{"compound": "C8H8N2O2S4Zn", "space_group": "#2", "method": "ML-r2SCAN+rVV10", "hole mass [m_e]": 6.5}
{"compound": "CdZn3B6O13", "space_group": "R3m", "method": "ML-r2SCAN", "hole mass [m_e]": 5.2}
{"compound": "Cs2O16W5", "space_group": "#102", "method": "ML-r2SCAN", "hole mass [m_e]": 3.04}
{"compound": "H2ILiS", "space_group": "#1", "method": "ML-r2SCAN+rVV10", "hole mass [m_e]": 1.65}